Estimates, from a fitted model

For each compound: ML-estimated static dielectric constant; ML-estimated thermal conductivity k [W/(m K)]; ML-estimated Debye temperature θ_D [K]; ML-estimated tensile modulus [GPa]; ML-estimated melting temperature [K]
Ca3MoO6 18.4, 2.91, 505, 157, 2280
Ca2FeO7Si2 10.6, 2.39, 489, 97, 1633
Al2WS6 11.2, 5.00, 252, 44.6, 1209
Ho3Y2Al3O12 12.3, 4.42, 527, 218, 2227
GeO2Sb2Tb2 21.4, 2.60, 233, 71, 1525
LiTl2FeO3 18.6, 1.57, 204, 39.9, 928
B3PrSe10Sr4 11.5, 0.70, 208, 44.4, 1249
Ca3LaNb3O12 34.1, 1.30, 473, 162, 1842
AgAl(SeS4)2 7.8, 1.10, 202, 24.6, 617
AgKMoO4 7.7, 1.01, 218, 31.7, 985
P1.5As0.5O5 6.2, 4.72, 522, 107, 877
Cd3LaO7P 13.7, 1.67, 337, 99, 1704
Li3Sb0.5Nb0.5B0.059O4.089 14.8, 1.83, 570, 146, 1443
Ca2HfO6W 18.9, 3.33, 461, 200, 2311
triclinic Fe2Mg2O5 (space group P-1, no. 2) 14.7, 9.6, 616, 209, 1876
O8PdTi3 36.8, 5.9, 617, 239, 1714
Al0.91B0.09N 9.7, 14.9, 944, 323, 2237
F2H4O2Sr 8.0, 1.45, 370, 49.6, 654
Cl4CoMg 5.2, 2.20, 238, 31.6, 823
Rb2TaClO7 9.8, 0.89, 230, 40.2, 896
La2O6ZnZr 30.0, 2.71, 418, 171, 2150
Mg2As1.36P0.64O7 7.9, 3.79, 571, 146, 1457
CsO8S2Y 7.6, 2.03, 297, 46.2, 1148
GaP0.96As0.04 11.3, 42.4, 439, 135, 1623
Ca4AlB3O10 9.2, 2.48, 572, 125, 1662
KO9SbW2 16.8, 2.13, 302, 85, 1258
cubic Mg0.9Cu0.1O (space group Fm-3m, no. 225) 9.7, 10.6, 820, 269, 2344
AgAl5CaHfO11 10.9, 2.38, 527, 161, 1914
Ba1.8Zn0.2GdNbCe0.018O6.036 40.0, 2.04, 399, 172, 2225
V0.4P1.6O5 6.3, 3.39, 460, 72, 915
tetragonal CaCl4Zn (space group I41/a, no. 88) 8.0, 1.17, 224, 28.4, 785
CaNa2S12V4 10.5, 1.26, 272, 41.6, 997